Task: estimate the ML-DFT-r2SCAN result for Ga4Cr2O9 [P-3c1].
Answer: predicted band gap 2.98 eV

Q: What does ML-DFT-r2SCAN give for ThNiGe3 [I4mm]?
A: The predicted band gap is 0.00 eV.